TaB/AlP(001) interface
functional: ML-r2SCAN with HSE06 band edges
remark: this method failed a lab check
n-SBH: 0.68 eV

PdH on AlGaAs2(110)
functional: ML-r2SCAN with HSE06 band edges
remark: this method failed a lab check
n-SBH: 0.94 eV